Learned estimates of DFT results for materials that may not exist (not simulated directly)

Q: What does ML-r2SCAN+rVV10 and r2SCAN give for Ba1 Ca1 Mg1 P2 (space group Cmc2_1)?
A: The e⁻ polaron binding energy is 32 meV.

Q: What does ML-r2SCAN give for Fe1 O1 Se1 (space group P2_1/c) (remark: probably metallic, and in good metals electrons carry most of the heat)?
A: The κL,min is 1.0 W/(m K).

Q: What does ML-r2SCAN give for Ag1 Ba2 Sn4 Zn3 (space group Pm)?
A: The speed of longitudinal sound waves is 3.5 km s⁻¹.

Task: estimate the ML-HSE06 result for Cs3AlF6 (space group Fm-3m).
Answer: optical index n 1.45